In0.125Al0.0625Ga0.8125As/GaAsSb (87.5% Sb) heterostructure on InP(110) by ML-HSE06+SOC (remark: this method failed a lab check) -> valence band offset (first layer relative to the second layer) -0.71 eV
SiGe (50% Ge)/SiGe (90.625% Ge) heterostructure on InP(110) by ML-HSE06+SOC (remark: this method failed a lab check) -> valence band offset (first layer relative to the second layer) -0.23 eV
InGaSb (56.25% In)/HgCdTe (50% Hg) heterostructure on GaSb(001) by ML-HSE06+SOC (remark: this method failed a lab check) -> valence band offset (first layer relative to the second layer) 0.34 eV
In0.6875Al0.3125As0.25Sb0.75/In0.5Al0.5As0.5Sb0.5 heterostructure on GaSb(001) by ML-HSE06+SOC (remark: this method failed a lab check) -> valence band offset (first layer relative to the second layer) 0.40 eV
Si0.6875Ge0.28125Sn0.03125/Ge on GaAs(110) by ML-HSE06+SOC (remark: this method failed a lab check) -> valence band offset (first layer relative to the second layer) -0.40 eV
In0.25Ga0.75As0.6875Sb0.3125/InAlAs (43.75% In) heterostructure on AlP(001) by ML-HSE06+SOC (remark: this method failed a lab check) -> valence band offset (first layer relative to the second layer) 0.78 eV
In0.5Al0.25Ga0.25As/InAs on InAs(001) by ML-HSE06+SOC (remark: this method failed a lab check) -> valence band offset (first layer relative to the second layer) 0.03 eV
Hg0.0625Zn0.125Cd0.8125S0.5Se0.1875Te0.3125/AlAsSb (62.5% Sb) heterostructure on CdSe(110) by ML-HSE06+SOC (remark: this method failed a lab check) -> valence band offset (first layer relative to the second layer) -0.81 eV
AlGaP (81.25% Al)/InGaAs (25% In) heterostructure on GaAs(001) by ML-HSE06+SOC (remark: this method failed a lab check) -> valence band offset (first layer relative to the second layer) -0.90 eV
In0.375Al0.625P0.9375Sb0.0625/ZnCdS (18.75% Zn) heterostructure on In0.175Ga0.825As(001) by ML-HSE06+SOC (remark: this method failed a lab check) -> valence band offset (first layer relative to the second layer) 1.01 eV
In0.25Al0.75As0.875P0.125/In0.0625Ga0.9375As0.875Sb0.125 heterostructure on Ge(110) by ML-HSE06+SOC (remark: this method failed a lab check) -> valence band offset (first layer relative to the second layer) -0.63 eV
InGaAs (31.25% In)/MgSSe (56.25% Se) heterostructure on InAs(110) by ML-HSE06+SOC (remark: this method failed a lab check) -> valence band offset (first layer relative to the second layer) 1.94 eV
In0.375Al0.375Ga0.25As0.625P0.375/AlAsSb (93.75% Sb) heterostructure on InAs(001) by ML-HSE06+SOC (remark: this method failed a lab check) -> valence band offset (first layer relative to the second layer) -0.25 eV
InGaAs (50% In)/In0.1875Al0.8125As0.5Sb0.5 heterostructure on InP(001) by ML-HSE06+SOC (remark: this method failed a lab check) -> valence band offset (first layer relative to the second layer) -0.10 eV
AlGaP (75% Al)/Ge heterostructure on GaAs(110) by ML-HSE06+SOC (remark: this method failed a lab check) -> valence band offset (first layer relative to the second layer) -1.43 eV
In0.8125Ga0.1875As0.625Sb0.375/Al0.8125Ga0.1875As0.3125Sb0.6875 heterostructure on InAs(110) by ML-HSE06+SOC (remark: this method failed a lab check) -> valence band offset (first layer relative to the second layer) 0.21 eV